{"formula": "ZnGa2Si3Ag3Sn5", "sg": "P4/nmm", "case": "(001) surface", "xc": "ML-r²SCAN", "work function [eV]": 4.35}
{"formula": "amorphous Lu51La49 oxynitride with 15% N", "xc": "ML-r2SCAN+rVV10", "remark": "a learned potential made the glass", "formation energy [eV/atom]": -3.32}
{"formula": "Sr₂TiTa₂N₅", "sg": "R3m", "xc": "ML-r²SCAN", "shear modulus [GPa]": 133}
{"formula": "Mg2I3Br", "sg": "C2/m", "case": "(30-1) surface", "xc": "ML-r2SCAN+rVV10", "surface energy [J/m²]": 0.21}
{"formula": "Tb₂Ti₂O₅S₂", "sg": "Pca2₁", "xc": "ML-HSE06", "electronic permittivity": 5.59}
{"formula": "CaLaAlTiO₆", "sg": "Pc", "xc": "ML-r²SCAN", "hole mass [m_e]": 3.09}
{"formula": "In0.5625Al0.4375As0.6875Sb0.3125/ZnTe on InP(110)", "xc": "ML-HSE06+SOC", "remark": "this method failed a lab check", "hole barrier from the first layer into the second [eV]": 0.21}
{"formula": "Be₂Ge₂As₃P", "sg": "C2", "xc": "ML-HSE06", "electronic permittivity": 10.3}
{"formula": "CuAu₂TaTe₄(100) surface", "sg": "P4₂/n", "xc": "ML-r²SCAN", "surface energy [J/m²]": 0.21}
{"formula": "CaScTi₈Bi₄", "sg": "P4/mmm", "xc": "ML-r²SCAN", "formation energy [eV per atom]": -0.35}
{"formula": "TlMgCr₂O₈", "sg": "P2/m", "xc": "ML-r²SCAN", "estimated band gap [eV]": 0.50}
{"formula": "ZrAl₂SrO₆", "sg": "C2/m", "xc": "ML-HSE06", "electronic permittivity": 3.08}